Surrogate-model predictions

1. monoclinic hafnium dioxide in P21/c, Al-Cu pair (Al_{Hf}–Cu_{i}): ML-HSE06 (remark: shallow levels aren't counted) (1+/0) donor level below the conduction band 2.82 eV
2. cubic cerium(IV) oxide, Ga-Y pair (GaO–YCe): estimated HSE06 (remark: shallow levels aren't counted) (4+/2+) transition level below the conduction band 1.69 eV
3. alpha-aluminium oxide in R-3c, C-Se pair (CAl–SeO): ML-predicted HSE06 (remark: shallow levels aren't counted) (0/1-) acceptor level below the conduction band 3.04 eV
4. wurtzite beryllia in P63mc, vacancy-K pair (V_{Be}–K_{i}): surrogate HSE06 (remark: shallow levels aren't counted) (0/1-) acceptor level below the conduction band 7.76 eV
5. IGZO in P2/m, Al-As pair (AlGa–AsO), ordered mixed crystal: estimated HSE06 (remark: shallow levels aren't counted) (5+/3+) transition level below the conduction band 2.12 eV
6. ordered Hf0.5Zr0.5O2 in Pc, In-Mn pair (In_{Hf}–Mn_{i}), ordered mixed crystal: surrogate HSE06 (remark: shallow levels aren't counted) (2+/1+) double donor level below the conduction band 3.25 eV
7. zincite (zinc(II) oxide), Cd-Na pair (CdZn–NaZn): ML-HSE06 (remark: shallow levels aren't counted) (0/1-) acceptor level below the conduction band 1.65 eV
8. zinc-blende GaP in F-43m, C on P's site next to Zn on Ga's site: estimated HSE06 (remark: shallow levels aren't counted) (1-/2-) double acceptor level below the conduction band 1.9 eV
9. cubic yttrium(III) oxide, C-H pair (C_{i}–H_{i}): ML-HSE06 (remark: shallow levels aren't counted) (0/1-) acceptor level below the conduction band 2.27 eV
10. beta-gallia in C2/m, F-Mn pair (F_{i}–Mn_{i}): estimated HSE06 (remark: shallow levels aren't counted) (2+/1+) double donor level below the conduction band 2.64 eV
11. monoclinic ZrO2 in P21/c, Ga on O's site next to Nb on Zr's site: ML-estimated HSE06 (remark: shallow levels aren't counted) (4+/2+) transition level below the conduction band 2.8 eV
12. 4H-SiC in P63mc, Cl on C's site next to interstitial Fe: ML-HSE06 (remark: shallow levels aren't counted) (2+/1+) double donor level below the conduction band 1.24 eV
13. hafnium orthosilicate in I41/amd, Al-Mg pair (AlSi–MgSi): ML-predicted HSE06 (remark: shallow levels aren't counted) (0/1-) acceptor level below the conduction band 6.18 eV
14. alpha-quartz silicon dioxide in P3221, N-Sb pair (NO–SbSi): ML-predicted HSE06 (remark: shallow levels aren't counted) (0/2-) transition level below the conduction band 1.48 eV
15. diamond cubic silicon in Fd-3m, pair made of the F interstitial and the vanadium interstitial: ML-predicted HSE06 (remark: shallow levels aren't counted) (2+/1+) double donor level below the conduction band 1.09 eV
16. tetragonal strontium titanium oxide in I4/mcm, P-Ta pair (PSr–TaSr): surrogate HSE06 (remark: shallow levels aren't counted) (3+/2+) triple donor level below the conduction band 0.43 eV
17. CuAu-I ordered In0.5Ga0.5As, C-N pair (CIn–NAs), ordered mixed crystal: ML-predicted HSE06 (remark: shallow levels aren't counted) (1+/0) donor level below the conduction band 0.21 eV
18. wurtzite GaN in P63mc, C on N's site next to F on N's site: ML-predicted HSE06 (remark: shallow levels aren't counted) (1+/1-) transition level below the conduction band 0.17 eV
19. wurtzite AlN in P63mc, Fe on Al's site next to interstitial N: ML-predicted HSE06 (remark: shallow levels aren't counted) (0/1-) acceptor level below the conduction band 2.71 eV
20. MgO in Fm-3m, In on Mg's site next to interstitial Li: ML-predicted HSE06 (remark: shallow levels aren't counted) (2+/1+) double donor level below the conduction band 1.01 eV
21. sinoite (disilicon dinitride oxide), vacancy-vacancy pair (VN–VO): surrogate HSE06 (remark: shallow levels aren't counted) (1+/0) donor level below the conduction band 3.84 eV
22. rutile GeO2 in P42/mnm, Be on Ge's site next to a vacancy of Ge: ML-estimated HSE06 (remark: shallow levels aren't counted) (1+/0) donor level below the conduction band 3.46 eV
23. bixbyite indium sesquioxide, C-O pair (C_{O}–O_{i}): ML-HSE06 (remark: shallow levels aren't counted) (5+/4+) transition level below the conduction band 2.03 eV
24. zinc-blende indium(III) phosphide, Ga-vacancy pair (GaP–VP): ML-predicted HSE06 (remark: shallow levels aren't counted) (0/1-) acceptor level below the conduction band 0.44 eV
25. anatase TiO2 in I41/amd, Ga on Ti's site next to interstitial Ni: ML-HSE06 (remark: shallow levels aren't counted) (1+/0) donor level below the conduction band 1.14 eV
26. ZrSiO4 in I41/amd, Mn on Si's site next to interstitial H: estimated HSE06 (remark: shallow levels aren't counted) (1+/0) donor level below the conduction band 4.2 eV
27. β-silicon nitride in P63/m, Ba-Li pair (BaSi–LiSi): ML-estimated HSE06 (remark: shallow levels aren't counted) (3-/4-) transition level below the conduction band 2.05 eV
28. A-lanthanum(III) oxide, Be-In pair (BeLa–InLa): ML-predicted HSE06 (remark: shallow levels aren't counted) (1+/1-) transition level below the conduction band 4.17 eV
29. zinc-blende gallium(III) arsenide in F-43m, C-Ga pair (C_{As}–Ga_{i}): ML-HSE06 (remark: shallow levels aren't counted) (2+/0) transition level below the conduction band 0.74 eV